Output of a DFT surrogate (not calculations)

We ran ML-r²SCAN+rVV10 on Ag5AsSe6 (space group C2/m) (remark: without LO-TO splitting) and found that its highest zone-center phonon is 195 cm⁻¹.

We ran ML-r²SCAN+rVV10 with HSE06 band edges on Fm-3m Rb2TeCl6(100) on P4/nmm BiOI(001) and found that its valence offset (film less substrate) is 1.0 eV.

When Al4Ni27Ir2Rh3 (space group P4/mmm) is calculated with ML-r²SCAN, the plasma frequency is 3.7 eV.

We ran ML-r²SCAN on Na2CdTeS (space group Ima2) (remark: without LO-TO splitting) and found that its highest zone-center phonon is 290 cm⁻¹.

When Ba4Li3In6Si2Pt2 (space group P2/m) is calculated with ML-PBEsol + SOC, the phonon-limited resistivity at 300 K is 63 μΩ cm.

We ran ML-HSE06 + SOC on In0.25Al0.75N/In0.125Al0.25Ga0.625N on Al0.1875Ga0.8125N(10−10) (remark: this method failed a lab check) and found that its hole barrier from the first layer into the second is -0.2 eV.

When BaVSbO6 (space group P312) is calculated with ML-r²SCAN+U, the hole mass is 3.2 m_e.

When BiCrGeO5 (space group Pnnm) is calculated with ML-r²SCAN+U, the electron effective mass is 0.9 electron masses.